Estimated by a model fitted to DFT

monoclinic zirconia, interstitial hafnium (Hf_i) diffusion, neutral by estimated r2SCAN → migration barrier 2.45 eV
SiC (F-43m), Li migration by the vacancy mechanism, 3C, on C's site, paired with a vacancy of C, charge +1 by estimated r2SCAN → migration barrier 4.91 eV
rutile germanium dioxide, interstitial platinum (Pt_i) diffusion, neutral by ML-predicted HSE06 → migration barrier 0.81 eV
AlAs (F-43m), Be migration by the interstitial mechanism, zinc-blende, charge +2 by surrogate r2SCAN → migration barrier 0.7 eV